Estimated by a model fitted to DFT

## diamond cubic Si (space group Fd-3m), interstitial Cl adjacent to interstitial vanadium
ML-HSE06 results
Eb for Cl_i^× + vanadium_i^× → (Cl_i-vanadium_i)^× (positive = bound): 1.41 eV

## bixbyite In2O3, Sr-on-In substitution in the first coordination shell of a single Ta atom replacing In
surrogate HSE06 results
complex binding energy with E_F at the conduction band's bottom: 0.97 eV

## rock-salt MgO, nearest-neighbour configuration of Te occupying one O site and substitutional Te on the O site
ML-HSE06 results
binding energy when E_F lies at mid-gap: 0.33 eV

## 4H-SiC, extra F atom between lattice sites with the N-on-Si substitution as its nearest neighbour
ML-HSE06 results
binding energy (positive if they attract) (N_Si(+1) + F_i(-1) → N_Si–F_i(0)): 1.57 eV

## rutile SnO2 (space group P42/mnm), S atom occupying an O site beside O at a Sn site
ML-HSE06 results
fixed-charge binding energy (q = +5): 4.04 eV

## hexagonal GaN, Lu on Ga's site next to Si on Ga's site
ML-predicted HSE06 results
binding energy (positive if they attract) (Lu_Ga(0) + Si_Ga(+1) → Lu_Ga–Si_Ga(+1)): 0.12 eV

## rhombohedral LaAlO3, K on La's site next to Si on La's site
surrogate HSE06 results
fixed-charge binding energy (q = -3): 0.07 eV

## bulk 2H-MoS2, interstitial Cu immediately neighbouring W at a site normally held by Mo
ML-HSE06 results
binding energy (positive if they attract) (W_Mo(0) + Cu_i(+1) → W_Mo–Cu_i(+1)): -0.02 eV

## zinc-blende SiGe (space group F-43m), nearest-neighbor pair of S at a Si site and a P_Ge substitution, an ordered alloy
surrogate HSE06 results
binding energy with the Fermi level at the valence band's top: -0.42 eV

## monoclinic HfO2, first-neighbour pair formed by the Nb_Hf substitutional defect and one Cr atom in an interstitial position
ML-estimated HSE06 results
binding energy when E_F lies at mid-gap: -0.06 eV

## θ-Al2O3, one W atom in place of a host Al atom next to substitutional Re on the Al site
ML-estimated HSE06 results
complex binding energy for total charge +4: -1.85 eV

## Hf0.5Zr0.5O2 in hafnia's polar orthorhombic form, with Hf and Zr in alternate (001) planes, Mg on Hf's site next to a vacancy of Hf
ML-estimated HSE06 results
binding energy when E_F lies at the conduction band's bottom: -0.9 eV

## hexagonal La2O3, Ag_La substitutional defect next to one C atom in place of a host La atom
ML-predicted HSE06 results
reaction energy gain for Ag_La(-2) + C_La(+1) → Ag_La–C_La(-1): 0.76 eV

## quartz (SiO2) (space group P3221), Sn at a site normally held by Si directly beside Sn occupying one Si site
surrogate HSE06 results
binding energy (positive if they attract) (Fermi level at mid-gap): -0.15 eV

## wurtzite AlN, Sr_Al substitutional defect directly beside the Zr-on-Al substitution
surrogate HSE06 results
binding energy of the pair in charge state 0: 0.65 eV

## In0.5Ga0.5As, with In and Ga in alternate (001) planes (the real alloy is mostly random), nearest-neighbour pair of Cd on the Ga sublattice and one C atom in an interstitial position
ML-estimated HSE06 results
binding energy with pair and constituents neutral: 0.85 eV

## orthorhombic Si2N2O, nearest-neighbour pair of the As-on-Si substitution and Be occupying one Si site
surrogate HSE06 results
complex binding energy, As_Si(+1) + Be_Si(0) → As_Si–Be_Si(+1): 0.49 eV

## cubic GaP, first-neighbour pair formed by one Ni atom in an interstitial position and Cd occupying one Ga site
estimated HSE06 results
binding energy evaluated at the valence band's top: 0.96 eV

## cubic Y2O3, Se on O's site next to interstitial C
surrogate HSE06 results
binding energy with the Fermi level at the conduction band's bottom: 0.3 eV

## cuprite Cu2O, single La atom replacing Cu with the N_i defect as its nearest neighbour
ML-estimated HSE06 results
binding energy with the Fermi level at mid-gap: 1.71 eV

## wurtzite ZnO (space group P63mc), Si on the O site next to a Be atom at an interstitial site
ML-predicted HSE06 results
binding energy (attraction positive) for Si_O(0) + Be_i(+2) → Si_O–Be_i(+2): 0.47 eV

## tetragonal SrTiO3, K at a site normally held by Sr with one Sb atom in place of a host Ti atom as its nearest neighbour
ML-predicted HSE06 results
binding energy of the 0 complex: -0.11 eV

## cubic InP (space group F-43m), nearest-neighbor pair of an O_P substitution and a Fe atom occupying an In site
surrogate HSE06 results
neutral-state association energy: 1.25 eV

## germanium, Mn replacing a Ge atom next to interstitial Mn
estimated HSE06 results
binding energy for all-neutral constituents: 1.43 eV

## zinc-blende GaAs, P atom occupying an As site paired with an extra, interstitial Cl atom
ML-estimated HSE06 results
binding energy evaluated at mid-gap: 0.43 eV

## β-Ga2O3, Na atom occupying a Ga site paired with P substituting for Ga
ML-estimated HSE06 results
binding energy (positive if they attract) (Na_Ga(-1) + P_Ga(+2) → Na_Ga–P_Ga(+1)): 1.45 eV

## cubic BN, P on B's site next to interstitial C
ML-estimated HSE06 results
energy gain upon P_B(0) + C_i(-1) → P_B–C_i(-1): 3.82 eV

## C (space group Fd-3m), Fe_i defect directly beside the Al_C substitutional defect
ML-predicted HSE06 results
binding energy (positive if they attract) (Al_C(0) + Fe_i(+1) → Al_C–Fe_i(+1)): 2.91 eV

## alpha-SnO (space group P4/nmm), nearest-neighbour configuration of the As_O substitutional defect and N substituting for O
ML-predicted HSE06 results
binding energy (positive if they attract) (Fermi level at the conduction band's bottom): -0.19 eV

## monoclinic ZrO2, W_Zr-Ni_i pair
surrogate HSE06 results
energy released by the reaction W_Zr(0) + Ni_i(0) → W_Zr–Ni_i(0): 0.46 eV

## InGaZnO4 (space group P2/m), Ti at a site normally held by In in the first coordination shell of one Mn atom in place of a host In atom, an ordered alloy
ML-HSE06 results
binding energy (attraction positive) for Mn_In(0) + Ti_In(+1) → Mn_In–Ti_In(+1): 0.08 eV

## α-quartz GeO2 (space group P3121), F_O-Ga_Ge pair
surrogate HSE06 results
association energy for F_O(+1) + Ga_Ge(0) → F_O–Ga_Ge(+1): 0.81 eV